A machine-learned model estimated all of the following values to approximate the stated functional; they are not calculations or measurements. Some random noise has been added.

The ML-predicted HSE number for the association energy (neutral defects, positive = bound) of Nb on Ge's site next to Y on Ge's site in diamond-cubic Ge (Fd-3m) is about 2.8 eV.
Modelling the (Zn_{In}–V_{Ga}) defect complex in CuAu-I ordered InGaAs₂ (modeled as an ordered alloy) with ML-predicted HSE, one finds that the association energy for neutral defects (positive if bound) is about 0.44 eV.
Property: interface segregation energy; system: a single Cr interstitial at the interface of silicon(001) with an overlayer of a-Ta$_{0.7}$La$_{0.3}$O$_{2.2}$ (remark: an idealized interface; a learned potential made the glass); ML-predicted r²SCAN value: -0.09 eV.
For $\mathrm{Cr_{i}}$-$\mathrm{Br_{Ge}}$ in zinc-blende SiGe (compositionally ordered alloy), the binding energy (positive if they attract) (between neutral defects) expected from ML-predicted HSE is 2.0 eV.
Using ML-predicted HSE, we find that the binding energy of the complex (> 0 is attractive) for neutral defects for a pair made of Cl substituting for Se and interstitial Zn (Cl_Se–Zn_i) in zinc(II) selenide is about 0.35 eV.
For the Y(Si)–Ru(Si) pair in Si (silicon), we find the ML-predicted HSE pair binding energy for neutral defects (positive = bound) to be 1.7 eV.
In the ML-predicted r²SCAN description of the interface between indium(101) and molybdenum monocarbide (10$\bar{1}$1) (tungsten carbide structure) containing P at a coverage of 1 ML (remark: not checked against measurements), the work of adhesion (energy per area to part the interface into relaxed surfaces, leaving the impurity where the energy is lower) is 0.26 J/m^2.
We report the ML-predicted r²SCAN interfacial work of separation (both surfaces relaxed, impurity retained by the one that binds it more strongly) for tantalum(110) on molybdenum mononitride (10$\bar{1}$0) (δ-MoN structure) with 7.8 H atoms per square nanometre trapped beneath the film (remark: not checked against measurements) as about 2.55 J/m^2.
Using ML-predicted r²SCAN, we find that the relaxed work of separation for silver(111) bonded to titanium dioxide (110) (rutile structure) with 2.6 atoms/nm² of H in between (remark: not checked against measurements) is about 0.85 J/m^2.
The ML-predicted HSE data give the complex binding energy (neutral pair from neutral constituents, positive if bound) for the ($\mathrm{Zr_{i}}$–$\mathrm{Ti_{Si}}$) defect complex in Si-I as about 1.8 eV.
The predicted work of separation after relaxation for niobium(110) on TiAl-terminated Ti$_{3}$AlC(111) (antiperovskite structure) with 12.8 atoms of Cr per square nanometre between them (remark: not checked against measurements), using ML-predicted r²SCAN, is 4.31 J/m^2.
In ML-predicted HSE, the pair binding energy for neutral defects (energy released on pairing) associated with substitutional Co next to interstitial Cu in diamond (carbon) is about 5.4 eV.
At the ML-predicted HSE level, the binding energy (positive if they attract) (between neutral defects) for Y on In's site next to interstitial vanadium in zinc-blende InP (F-43m) is about 0.6 eV.
The short answer is that the ML-predicted HSE pair binding energy for neutral pair from neutral constituents (isolated defects minus complex) for a sodium–aluminum defect pair (Na_Ge–Al_i) in α-Ge is 4.6 eV.
For B-terminated niobium diboride (0001) (aluminium diboride structure) covered first with a sheet density of 3.4e14 C atoms per cm² and then with osmium(0001) (remark: this method has passed no lab check, and failed one on pairs that react), the ML-predicted r²SCAN+rVV10 relaxed work of separation (cost per unit area of detaching the film, with the impurity on the more favourable face) is 3.59 J/m^2.
The ML-predicted HSE result for the binding energy of the complex (neutral pair from neutral constituents, isolated defects minus complex) of Bi on Si's site next to Hf on Si's site in diamond cubic Si (Fd-3m) is about 1.5 eV.
Note on a single C interstitial at an interface site in the indium/SiGe(001) stack (remark: an idealized interface): solute segregation energy (energy with the dopant at its preferred interface site less that with it in the semiconductor) with ML-predicted r²SCAN is about -1.88 eV.
